Surrogate-model predictions

## Cr3C2 (001) on ZrSe3 (001)
surrogate r²SCAN+rVV10 results
remark: this method failed a lab check: work of separation
work of separation per unit area: 2.08 J/m²